Surrogate-model predictions for known or invented materials (not calculations).

Sr6H4N2O5 in P212121, No. 19
functional: ML-r2SCAN+rVV10
m_e*: 0.93 m_0

Ge2NbBr2I4 in P1
functional: ML-r2SCAN+rVV10
m_e*: 1.57 m_0

Cs2TlBr5 in C2, No. 5
functional: ML-r2SCAN+rVV10
m_e*: 0.60 m_0

HoBi2O4I in P4/mmm, No. 123
functional: ML-r2SCAN meta-GGA
m_e*: 0.241 m_0

Cs4InI5 in I4, No. 79
functional: ML-r2SCAN+rVV10
m_e*: 0.71 m_0

La5Ta2O12 in P21/m, No. 11
functional: ML-r2SCAN meta-GGA
m_e*: 4.2 m_0

Rb3Ca(LuO4)2 in C2/m
functional: ML-r2SCAN meta-GGA
m_e*: 5.0 m_0

tetragonal ammonium dihydrogen phosphate
functional: ML-r2SCAN meta-GGA
m_e*: 0.54 m_0

Ba4VFe2B13O28 in P-1, No. 2
functional: ML-r2SCAN meta-GGA
m_e*: 41 m_0

LiBiS2 in R-3m, No. 166
functional: ML-r2SCAN meta-GGA
m_e*: 0.31 m_0

KIO2 in Cmcm, No. 63
functional: ML-r2SCAN meta-GGA
m_e*: 0.74 m_0

Li2HgP4O12 in P21/c, No. 14
functional: ML-r2SCAN meta-GGA
m_e*: 0.92 m_0